Machine-learning estimates, not calculations

compound	system	theory	binding energy of the -3 complex [eV]
monoclinic HfO2	substitutional W on the Hf site directly beside substitutional Ta on the Hf site	ML-HSE06	0.18